Source of all values: a machine-learned model estimating the named method's output, not calculations or measurements. Some random noise has been added.

[surrogate HSE06] The complex binding energy (neutral defects, positive if bound) for the (P<sub>Al</sub> + Hf<sub>Al</sub>) complex in alpha-Al<sub>2</sub>O<sub>3</sub> (R-3c) is about 2.1 eV.
The surrogate r2SCAN+rVV10 result for the film-substrate work of separation (including relaxation, with the impurity remaining on the surface where it is more stable) of Co2Si-type Ni2Si(210) coated with Os(0001), with Cl at a coverage of 0.89 ML at the boundary (remark: this method has passed no lab check, and failed one on pairs that react) is 2.0 J/m^2.
For the relaxed work of separation (cost per unit area of detaching the film, with the impurity on the more favourable face) for the Sb(0001)/Hf-terminated aluminium diboride-type HfB2(0001) stack with a sheet density of 9.8e14 C atoms per cm² between the layers (remark: this method has passed no lab check, and failed one on pairs that react), the surrogate r2SCAN+rVV10 value is 1.2 J/m^2.
At the surrogate HSE06 level, the binding energy of the added interstitial for a single Pt interstitial added to a vacancy decorated with two B on adjacent substitutional sites in Si-I (remark: all defects neutral) is 4.83 eV.
Our surrogate r²SCAN estimate of the bulk-to-interface transfer energy (dopant energy at the best interface site minus that in the semiconductor) for the NiSi2 (fluorite type)/Ge(111) interface with Cr at an interstitial site (remark: an idealized interface) is -3.9 eV.
Note that the surrogate HSE06 association energy (> 0 is attractive) for neutral pair from neutral constituents for the N-Pt pair (N_{Ge}–Pt_{i}) in zinc-blende Si0.5Ge0.5 (alloy with ordered site occupancy) is 1.9 eV.
For a system consisting of an interface between Tl and Si(100) containing a single Co interstitial (remark: an idealized interface), the surrogate r²SCAN bulk-to-interface segregation energy is -0.8 eV.
With exchange and correlation described by surrogate HSE06, the interstitial-to-cluster binding energy for diamond cubic silicon containing one Li atom in an interstitial position attached to a vacant site bordered by three C in substitutional positions (remark: all defects neutral) is 3.34 eV.
If you need the segregation energy (best interface site versus semiconductor bulk, negative values favour pile-up) for a single Pd interstitial in the interfacial region of NiGe (MnP type)/SiGe(100) (remark: an idealized interface), surrogate r²SCAN gives -0.9 eV.
The table lists the surrogate r²SCAN segregation energy per atom (most stable interface position minus a position inside the semiconductor) for the TiB/Si(100) interface with In on a host lattice site (remark: an idealized interface) as about -1.16 eV.
